Estimated by a model fitted to DFT

Pm-3m ScRh3(111) on Fddd TiSi2(001); estimated r2SCAN+rVV10; ideal work of separation (W_sep) 4.85 J/m²
Fd-3m YPt2(100) on P63/mmc Mg(0001); estimated r2SCAN+rVV10; ideal work of separation (W_sep) 2.47 J/m²
hexagonal Zr₃Al₃C₅(0001)/ε-Ni₃N(101̄1); estimated r2SCAN+rVV10; ideal work of separation (W_sep) 4.12 J/m²
cubic GeTe(100)/cubic PbS(111); estimated r2SCAN+rVV10; ideal work of separation (W_sep) 0.3 J/m²
Cu3Au-type HfIr₃(100)/hexagonal Al₅C₃N(0001); estimated r2SCAN+rVV10 (remark: this method failed a lab check: work of separation); ideal work of separation (W_sep) 3.32 J/m²
CsCl-type TiTc(110)/tetragonal TaAs(103); estimated r2SCAN+rVV10; ideal work of separation (W_sep) 3.74 J/m²
hexagonal WSe₂(0001)/hexagonal K₃P(0001); estimated r2SCAN+rVV10; ideal work of separation (W_sep) 0.37 J/m²
AlB2-type YbSi₂(112̄1)/cubic LuMg(100); estimated r2SCAN+rVV10; ideal work of separation (W_sep) 3.1 J/m²